Surrogate-model predictions

formula	space group	case	method	remark	result
HfO2	Pca21	Ca_Hf-Lu_Hf complex	estimated HSE06	-	fixed-charge binding energy for Ca_Hf(0) + Lu_Hf(-1) → Ca_Hf–Lu_Hf(-1) 0.33 eV
zinc-blende SiC	-	complex of a germanium atom occupying a silicon site and interstitial cobalt	ML-HSE06	shallow levels aren't counted	transition level below conduction band (+2/+1) 1.61 eV